ML-r2SCAN gives monoclinic Ir3 Mn3 Ni27 Ru1 Ti6 in C2/m, No. 12 an incompressibility of 215 GPa.
ML-r2SCAN gives Nb3Bi on amorphous ZrO2 (remark: a learned potential made the glass) an unrelaxed Wad of 0.89 J/m^2.
ML-r²SCAN+U gives MnHf(BO3)2 in R-3 an incompressibility of 152 GPa.
ML-r²SCAN with HSE06 band edges gives LaOs₂/3C-SiC(100) (remark: this method failed a lab check) a Schottky barrier to the conduction band of 0.43 eV.
ML-r2SCAN predicts that the orthorhombic C2 N1 Sc1 Zr2 (001) surface in Immm, No. 71 has a work function Φ of 3.58 eV.
ML-r2SCAN gives amorphous Mg47H53 at 1.797 g/cm³ (remark: a learned potential made the glass) a total dielectric constant (electronic + ionic) of 9.3.
ML-r²SCAN+rVV10 predicts that RuAl(110) on Y2SiO5(001) (X2 oxyorthosilicate structure) (remark: this method failed a lab check) has a separation work of 1.13 J/m^2.
ML-HSE06 with spin–orbit coupling gives the InAlAs (In fraction 0.625)/InGaP (In fraction 0.9375) heterojunction on InP(001) (remark: this method failed a lab check) a valence band offset ΔEv (positive if lower in In₀.₉₃₇₅Ga₀.₀₆₂₅P) of 0.27 eV.
ML-r2SCAN predicts that LaCo2Al in Pmma has a predicted band gap of 0.00 eV.
ML-r²SCAN+rVV10 with HSE06 band edges predicts that orthorhombic As₂S₃(100) contacted by hexagonal AuSn(0001) (remark: this method failed a lab check) has a Schottky barrier to the conduction band of 0.60 eV.
ML-HSE06 with spin–orbit coupling gives the In₀.₅Ga₀.₅As₀.₉₃₇₅P₀.₀₆₂₅/MgS₀.₆₂₅Se₀.₁₈₇₅Te₀.₁₈₇₅ heterojunction on In₀.₆₂₅Al₀.₃₇₅As(001) (remark: this method failed a lab check) a valence band offset ΔEv (positive if lower in MgS₀.₆₂₅Se₀.₁₈₇₅Te₀.₁₈₇₅) of 1.34 eV.
ML-r²SCAN+rVV10 with HSE06 band edges gives trigonal SnS₂(0001)/cubic SrSe(100) a valence band offset ΔEv (positive if lower in SrSe) of -1.81 eV.
ML-r²SCAN+rVV10 gives monoclinic C₇H₇NLa₆Zn in C2/c, No. 15 an effective mass of electrons of 1.76 m0.
ML-r²SCAN+rVV10 predicts that amorphous 60Ga₂O₃-40Ta₂O₅ (mol%) (remark: a learned potential made the glass) has a formation energy per atom of -2.47 eV/atom.
ML-r2SCAN predicts that Ac2Zr4V2Ga2O19 in C2/c has an incompressibility of 126 GPa.
ML-r²SCAN+rVV10 predicts that amorphous 60.2Y₂O₃-16.8Ta₂O₅-23ZrO₂ (mol%) (remark: a learned potential made the glass) has a Young's modulus of 117 GPa.